Predictions of a model fitted to DFT for real and hypothetical materials:

When amorphous gallium-germanium-tellurium-selenium (21 at.% Ga, 31 at.% Ge, 17 at.% Te and 31 at.% Se) is calculated with ML-HSE (remark: a learned potential made the glass), the estimated gap without tail states is 1.8 eV. When Pt3W on amorphous ZrO2 is calculated with ML-r²SCAN (remark: a learned potential made the glass), the unrelaxed work of separation is 1.9 J/m².